Estimated by a model fitted to DFT

At the estimated r2SCAN+rVV10 level, Na$_{2}$Te (111) covered by Li$_{3}$As (0001) shows a work per unit area to separate the interface into two free surfaces of 0.44 J/m2. At the estimated r2SCAN+rVV10 level, P-3m1 MgO2H2(0001) on Pbca ZnSb(100) shows a work per unit area to separate the interface into two free surfaces of 0.2 J/m2. At the estimated r2SCAN+rVV10 level, Lu (10-11) covered by TaN (11-20) (P-62m) shows a work per unit area to separate the interface into two free surfaces of 3.97 J/m2. At the estimated r2SCAN+rVV10 level, Cr$_{3}$C (010) covered by RuO$_{2}$ (100) shows a work per unit area to separate the interface into two free surfaces of 5.99 J/m2. At the estimated r2SCAN+rVV10 level, Pd$_{2}$Si (0001) covered by YGa$_{2}$ (10-11) shows a work per unit area to separate the interface into two free surfaces of 2.62 J/m2. At the estimated r2SCAN+rVV10 level, SrH$_{2}$ (100) covered by Sb$_{2}$AsS$_{2}$ (20-1) shows a work per unit area to separate the interface into two free surfaces of 0.46 J/m2. According to estimated r2SCAN+rVV10, hexagonal BN (0001) covered by RaF$_{2}$ (111) has a work per unit area to separate the interface into two free surfaces of 0.65 J/m2. According to estimated r2SCAN+rVV10, Ca$_{2}$ZnN$_{2}$ (001) covered by Au (111) (remark: this method failed a lab check: work of separation) has a work per unit area to separate the interface into two free surfaces of 1.06 J/m2. At the estimated r2SCAN+rVV10 level, BaHI (001) covered by Er (10-11) (remark: this method failed a lab check: work of separation) shows a work per unit area to separate the interface into two free surfaces of 0.6 J/m2. According to estimated r2SCAN+rVV10, RuAl(110) on Ta-ended TaN(0001) (tungsten carbide structure) (remark: this method has passed no lab check, and failed one on pairs that react) has a reversible work per unit area to separate the interface into two free surfaces of 5.59 J/m2. At the estimated r2SCAN+rVV10 level, Ti$_{2}$GaN (0001) covered by YB$_{12}$ (111) shows a work per unit area to separate the interface into two free surfaces of 8.61 J/m2. According to estimated r2SCAN+rVV10, PbSe (100) covered by Ti$_{2}$GaC (0001) (remark: this method failed a lab check: work of separation) has a work per unit area to separate the interface into two free surfaces of 3.15 J/m2. At the estimated r2SCAN+rVV10 level, Sr$_{2}$PdO$_{3}$ (001) covered by Rb$_{2}$PbCl$_{6}$ (111) shows a work per unit area to separate the interface into two free surfaces of 0.7 J/m2. According to estimated r2SCAN+rVV10, cubic ZrO$_{2}$ (110) covered by BaZrO$_{3}$ (110) has a work per unit area to separate the interface into two free surfaces of 1.73 J/m2. At the estimated r2SCAN+rVV10 level, Pd$_{3}$Sn (111) covered by Pd$_{2}$B (101) shows a work per unit area to separate the interface into two free surfaces of 3.04 J/m2. At the estimated r2SCAN+rVV10 level, Pnma Sr2Ge(100) on P-31m Li2ZrF6(10-11) shows a work per unit area to separate the interface into two free surfaces of 0.43 J/m2.